compound & space group & case & method & remark & result \\
\hline
Ge₁₅H₁₁C₅NO₂ & #15 & - & ML-r²SCAN+rVV10 & - & electron band mass 1.1 m_e \\
BiAsO4 & P21/c & interstitial H, in the growth that favours it most & ML-r²SCAN with HSE06 band edges & further charges may be stable & formation energy for E_F in the middle of the band gap 0.4 eV \\
amorphous Fe68B14Zr18 & - & - & ML-r²SCAN & a learned potential made the glass & mass per unit volume 7.2 g/cm^3 \\
BAs & #216 & N_As defect & ML-DD-RSH-CAM & further charges may be stable & charge-state transition level (+/0) referenced to the VBM 0.0 eV \\
Pd₅Pb₃ & #15 & - & ML-r²SCAN & - & heat of formation -0.3 eV atom⁻¹ \\
Cu₃ZnN & #139 & - & ML-GGA-PBEsol & - & resistivity ρ at 300 K 23 μΩ-cm \\
MgFeSb₃Te & #166 & (01-15) face & ML-r²SCAN & - & ΔE_ads(CH₃) at the r²SCAN level 0.6 eV \\
ZrMnGa & Imma & - & ML-r²SCAN & - & plasma frequency 3.4 eV \\
I41/amd Mo2N(001) on Imma Zn2SnO4(010) [spinel (110)] & - & - & ML-r²SCAN+rVV10 with HSE06 band edges & this method failed a lab check & electron Schottky barrier 0.1 eV \\
Cd2HgS3 & Fdd2 & neutral Cd vacancy, Cd-rich & ML-r²SCAN & - & formation enthalpy 3.6 eV \\
C₁₃H₉Cl₂NO₃S & #2 & O_Cl defect & ML-r²SCAN+rVV10 with HSE06 band edges & further charges may be stable & charge-state transition level (0/-) referenced to the VBM 1.9 eV \\
Ga₃WN₅ & #156 & N vacancy diffusion, path: the easiest & ML-r²SCAN on a learned potential's paths & - & migration energy 1.7 eV \\
YGe & #62 & paired Y-on-Ge and Ge-on-Y antisites, charge: 0 & ML-r²SCAN & - & site-exchange energy for two neighboring atoms 5.0 eV \\
Ba₂TiThN₄ & #10 & - & ML-r²SCAN & - & electron band mass 0.5 m_e \\
Zn(0001)–monolayer PdSe₂ interface & - & - & ML-r²SCAN+rVV10 with HSE06 band edges & this method failed a lab check & electron Schottky barrier 0.7 eV \\
Li₅Ta₂₄S₄₉ & #156 & (0001) face & ML-r²SCAN+rVV10 & - & surface energy σ 0.2 J/m2 \\